# A fitted model's guesses for known or invented materials

Task: estimate the ML model of the study of a defect (r²SCAN, against HSE06's band edges, with one trapped carrier's self-interaction removed) result for the Si_S defect in K2CdThS4 (P2/m, monoclinic) (remark: further charges may be stable).
Answer: ΔHf of the defect at EF = E_VBM + Eg/2 in its most favorable growth limit 3.33 eV

Q: What does ML-r²SCAN give for the V_Mn^0 defect in MnAl5 (R-3c, rhombohedral) (Mn-rich growth conditions)?
A: The E_f is 1.79 eV.

Q: What does ML-r²SCAN+U give for Ge2Te3O8 (C2/c, monoclinic)?
A: The effective mass of holes is 3.3 m0.

Task: estimate the ML-r²SCAN+rVV10 result for Lu6Si20Rh2S51 (P1, triclinic).
Answer: average electron effective mass 7.5 m0

Q: What does ML-r²SCAN give for melt-quenched amorphous Fe0.69W0.12B0.11Si0.08 (remark: a learned potential made the glass)?
A: The formation energy relative to the pure elements is 0.10 eV/atom.

Task: estimate the ML-r²SCAN result for amorphous SiO2/HfO2 with an oxide layer of 75% Mo and 25% Po (remark: a learned potential made the glass; this method failed a lab check; the HfO2 is largely crystalline).
Answer: Vth shift -0.629 V

Q: What does ML-r²SCAN give for amorphous Si81Sr12P7 oxide (remark: a learned potential made the glass)?
A: The static relative permittivity is 5.05.

Q: What does ML-r²SCAN+rVV10 give for the (10-17) Li4CoGe2 surface (R-3m, rhombohedral)?
A: The surface energy is 0.77 J m⁻².

Task: estimate the ML-r²SCAN result for AcYb3Be4CN3 (Fmmm, orthorhombic).
Answer: shear modulus of elasticity 70 GPa

Task: estimate the ML-r²SCAN result for NbPd15B8 (Cm, monoclinic).
Answer: shear modulus of elasticity 47.8 GPa

Q: What does ML-r²SCAN give for Li2Pt4As (Cc, monoclinic)?
A: The bulk resistivity at room temperature is 34.6 micro-ohm cm.

Task: estimate the ML-r²SCAN+rVV10 result for osmium (0001) bonded to lanthanum scandate (001) (orthorhombic perovskite type) (remark: this method failed a lab check).
Answer: reversible work per unit area to separate the interface into two free surfaces 1.74 J m⁻²

Q: What does ML-r²SCAN give for InNbB2O6 (Pmn2_1, orthorhombic) (300 K)?
A: The lattice thermal conductivity without isotope scattering is 1.41 W m⁻¹ K⁻¹.

Q: What does ML-HSE06 + SOC give for the In0.875Ga0.125As0.875Sb0.125/cadmium selenide interface on a (110) GaSb substrate (remark: this method failed a lab check)?
A: The conduction band offset ΔEc (positive if lower in In0.875Ga0.125As0.875Sb0.125) is 0.31 eV.

Task: estimate the ML-r²SCAN+rVV10 with HSE06 band edges result for Fm-3m CoSi2(111) on Ia-3 Lu2O3(110) (remark: this method failed a lab check).
Answer: Schottky barrier height for electrons 1.73 eV

Task: estimate the ML-r²SCAN+rVV10 result for Ba3Th3Ag6Bi8 (Pbca, orthorhombic).
Answer: bulk elastic modulus 57 GPa

Task: estimate the ML-r²SCAN result for the (10-12) NbW2 surface (P-3m1, trigonal).
Answer: surface energy 3.42 J m⁻²

Q: What does ML-r²SCAN+rVV10 with HSE06 band edges give for aluminum phosphide (111)A/bismuth trifluoride (101)?
A: The valence band offset ΔEv (positive if lower in BiF3) is 3.44 eV.

Task: estimate the ML-r²SCAN result for Sn3Ru2Ni2Sb2 (R-3m, rhombohedral).
Answer: shear modulus of elasticity 56 GPa

Task: estimate the ML-r²SCAN+D3 result for glassy Te0.83Ge0.09Se0.06Sb0.02 (remark: a learned potential made the glass).
Answer: estimated Eg (without band tails) 0.92 eV

Q: What does ML-r²SCAN give for Sr4AlInBi2Se10 (Fdd2, orthorhombic)?
A: The ε(0) is 21.9.

Task: estimate the ML-r²SCAN+rVV10 result for R3m NiS(11-20) on Fd-3m Si(110) (remark: this method failed a lab check).
Answer: work per unit area to separate the interface into two free surfaces 2.21 J m⁻²

Q: What does ML-r²SCAN give for MoP14O24 (P1, triclinic)?
A: The average electron effective mass is 16.8 m0.

Q: What does ML-r²SCAN give for KNaMoWO6 (R3m, rhombohedral)?
A: The bulk resistivity at room temperature is 20.1 micro-ohm cm.